Estimates for ideal, clean interfaces

Fd-3m LuRh2(111) on R-3m Y2C(0001)
functional: ML-estimated r2SCAN+rVV10
ideal work of separation (W_sep): 3.7 J/m^2

film of cubic LuPd(110) on tetragonal Hf3Ge2(110)
functional: ML-estimated r2SCAN+rVV10
ideal work of separation (W_sep): 3.1 J/m^2

film of rhombohedral PdCoO2(0001) on rhombohedral BiAlO3(11-20)
functional: ML-estimated r2SCAN+rVV10
remark: this method failed a lab check: work of separation
ideal work of separation (W_sep): 2.6 J/m^2

film of hexagonal NbAu2(10-11) on cubic YMg(100)
functional: ML-estimated r2SCAN+rVV10
ideal work of separation (W_sep): 3.2 J/m^2

film of monoclinic lanthanum niobate (010) on orthorhombic tantalum(V) nitride (110)
functional: ML-estimated r2SCAN+rVV10
ideal work of separation (W_sep): 1.4 J/m^2

film of tetragonal iron(II) fluoride (001) on orthorhombic germanium monosulfide (100)
functional: ML-estimated r2SCAN+rVV10
ideal work of separation (W_sep): 0.5 J/m^2

film of monoclinic arsenic telluride (100) on trigonal Sm2O2Se(01-11)
functional: ML-estimated r2SCAN+rVV10
ideal work of separation (W_sep): 0.2 J/m^2

film of orthorhombic hafnium monosilicide (210) on tetragonal Zr3GeO8(001)
functional: ML-estimated r2SCAN+rVV10
remark: this method failed a lab check: work of separation
ideal work of separation (W_sep): 2 J/m^2

Fm-3m Pd(111) on F-43m AlAs(111)A
functional: ML-estimated r2SCAN+rVV10
remark: this method failed a lab check: work of separation
ideal work of separation (W_sep): 2.7 J/m^2

film of rhombohedral RbSmO2(10-14) on rhombohedral lanthanum aluminate (10-14)
functional: ML-estimated r2SCAN+rVV10
ideal work of separation (W_sep): 1 J/m^2

I41md TaP(103) on Fm-3m CoSi2(110)
functional: ML-estimated r2SCAN+rVV10
ideal work of separation (W_sep): 2.6 J/m^2

film of rhombohedral yttrium oxyfluoride (01-12) on orthorhombic tin monosulfide (100)
functional: ML-estimated r2SCAN+rVV10
ideal work of separation (W_sep): 0.5 J/m^2

P6/mmm ScB2(0001) on C2/m Pt3Si(10-1)
functional: ML-estimated r2SCAN+rVV10
ideal work of separation (W_sep): 4.5 J/m^2

film of orthorhombic CaPtO3(010) on rhombohedral strontium nitride bromide (10-14)
functional: ML-estimated r2SCAN+rVV10
ideal work of separation (W_sep): 2.3 J/m^2

P63/mmc Ti(10-11) on Pm-3m PrB6(111)
functional: ML-estimated r2SCAN+rVV10
ideal work of separation (W_sep): 3.9 J/m^2

film of cubic gold(100) on cubic YAG(110)
functional: ML-estimated r2SCAN+rVV10
remark: this method failed a lab check: work of separation
ideal work of separation (W_sep): 1.2 J/m^2

film of cubic palladium(100) on cubic niobium(110)
functional: ML-estimated r2SCAN+rVV10
ideal work of separation (W_sep): 5.3 J/m^2

film of tetragonal pentamolybdenum trisilicide (110) on hexagonal ruthenium(10-10)
functional: ML-estimated r2SCAN+rVV10
ideal work of separation (W_sep): 5.1 J/m^2

film of hexagonal palladium monotelluride (0001) on titanium dioxide (100) (P4_2/mnm)
functional: ML-estimated r2SCAN+rVV10
remark: this method failed a lab check: work of separation
ideal work of separation (W_sep): 0.5 J/m^2

film of cubic rubidium calcium fluoride (110) on tetragonal copper aluminum diselenide (110)
functional: ML-estimated r2SCAN+rVV10
ideal work of separation (W_sep): 1 J/m^2

film of cubic Mo3Ge(100) on monoclinic bismuth oxide (10-1)
functional: ML-estimated r2SCAN+rVV10
remark: this method failed a lab check: work of separation
ideal work of separation (W_sep): 1.4 J/m^2

film of tetragonal copper zinc germanium selenide (001) on monoclinic InGa3N4(010) [wurtzite (11-20)]
functional: ML-estimated r2SCAN+rVV10
ideal work of separation (W_sep): 1.1 J/m^2

film of hexagonal Ti2GaN(0001) on orthorhombic Ca3VN3(100)
functional: ML-estimated r2SCAN+rVV10
remark: this method failed a lab check: work of separation
ideal work of separation (W_sep): 1.7 J/m^2

P6222 NbGe2(10-10) on P21/m Ta2Se3(10-1)
functional: ML-estimated r2SCAN+rVV10
ideal work of separation (W_sep): 1.3 J/m^2